Q: What does ML-r2SCAN+rVV10 give for AgLaZrSe4 in #74 (300 K)?
A: The lattice thermal conductivity along [001] is 1.12 W m⁻¹ K⁻¹.

Q: What does ML-r²SCAN give for Hg11Ga4P4Br16 in #12?
A: The r2SCAN gap without SOC is 1.89 eV.

Task: estimate the ML-r²SCAN result for Fe2PdPt5 in #55.
Answer: heat of formation with spin-orbit effects included -0.27 eV per atom

Task: estimate the ML-r²SCAN result for Hf6Cd4Tl2N3 in #12.
Answer: longitudinal wave speed c_L 4.05 km/s

Task: estimate the ML-HSEsol result for NaSr3Be3(BO3)3F4 in #160.
Answer: crystallographic density D_x 3.56 g cm⁻³

Task: estimate the ML-r²SCAN result for ZrCu5Al7 in #44.
Answer: real part of the dielectric function at 633 nm 2.3

Task: estimate the ML-r²SCAN result for Y2Al10Rh5Au in #123.
Answer: imaginary part of the dielectric constant due to interband transitions at 5 eV 7.71

Task: estimate the ML-r²SCAN result for NaZn2AlS4 in #121.
Answer: max. shear d coefficient 10.0 pC/N

Q: What does ML-r2SCAN+rVV10 give for Na2AgPS4 in #150?
A: The phonon free energy at 600 K is -149 meV per atom.

Q: What does ML-HSE06+D3 give for ZnBeS2 in #122?
A: The estimated minimum direct energy gap is 4.24 eV.

Q: What does ML-r²SCAN give for Ba12Au5Cu in #71?
A: The resistivity × MFP, worst axis is 48.8 ×10⁻¹⁶ Ω m².

Task: estimate the ML-r²SCAN result for MgSe6Ga in #33.
Answer: lateral contraction ratio ν 0.279

Q: What does ML-r2SCAN+rVV10 shifted to the HSE06 gap give for Sn2GeO6 in #18?
A: The birefringence (λ = 589 nm) is 0.033.

Q: What does ML-r²SCAN give for Y2HfAg22Sn7Rh7 in #123?
A: The SOC-corrected cohesive energy is 3.70 eV per atom.

Task: estimate the ML-r²SCAN result for Cu3Ca8Au2 in #166.
Answer: lowest plasmon excitation energy 8.4 eV

Task: estimate the ML-r2SCAN+U+rVV10 shifted to the HSE06 gap result for C10H32HfN6O16S2 in #2.
Answer: long-wavelength refractive-index anisotropy 0.084

Q: What does ML-r²SCAN give for Sr3CrCo3B5Ru3 in #1?
A: The largest intraband plasma frequency is 2.48 eV.

Q: What does ML-r2SCAN+rVV10 give for the rhombohedral RbIO3(11-20)/tetragonal Ga2AsP(100) [zincblende (110)] interface?
A: The interface dipole is -1.54 eV.

Q: What does ML-r2SCAN+U give for ZnHg2O3 in Cmme?
A: The mean atomic volume is 15.7 Å³ per atom.

Q: What does ML-r²SCAN give for Ni5Co4Ir in #12?
A: The current spin polarisation P is 53 %.

Task: estimate the ML-r²SCAN result for ordered ZnSn0.5Si0.5P2 in #82.
Answer: phonon free energy at 200 K 30.5 meV per atom

Task: estimate the ML-r²SCAN result for Ta2Os in #139.
Answer: bulk modulus under hydrostatic loading 272 GPa

Q: What does ML-r²SCAN give for Zr3ZnCu2Ni6O3 in #63?
A: The max. phonon frequency is 566 cm⁻¹.

Task: estimate the ML-r2SCAN+rVV10 result for Fr2NaIrCl6 in Fm-3m.
Answer: m*_DOS,h 14.0 m0